Predictions of a model fitted to DFT.

TiSi3O7 [P21/c, No. 14] by ML-r²SCAN => modulus of rigidity (G) 39.5 GPa
Al4Si3O12 [I-42m, No. 121] by ML-r²SCAN => modulus of rigidity (G) 114 GPa
ordered AlIn0.5Ga0.5AgF9 [P63/m, No. 176] by ML-r²SCAN => modulus of rigidity (G) 27.8 GPa
C16H11BrO [P21, No. 4] by ML-r2SCAN+rVV10 => modulus of rigidity (G) 4.89 GPa
Ba2SbBr [R-3m, No. 166] by ML-r2SCAN+rVV10 => modulus of rigidity (G) 13.5 GPa
Ni7TiO16 [C2, No. 5] by ML-r2SCAN+U+rVV10 => modulus of rigidity (G) 48.1 GPa
CdFe4Sb4S [I-4] by ML-r2SCAN+rVV10 => modulus of rigidity (G) 20.6 GPa
Cs5Ba15Sr8Ca4 [P-42m, No. 111] by ML-r²SCAN => modulus of rigidity (G) 5.2 GPa
Ca5AgGa4 [P4/mmm, No. 123] by ML-r²SCAN => modulus of rigidity (G) 25.1 GPa
Ba8Cd2SiSn22O33 [Pm, No. 6] by ML-r²SCAN => modulus of rigidity (G) 20.9 GPa
Ho4GaS3 [Pm-3m] by ML-PBEsol => modulus of rigidity (G) 57 GPa
NiCu6Ga [C2/c, No. 15] by ML-r²SCAN => modulus of rigidity (G) 54 GPa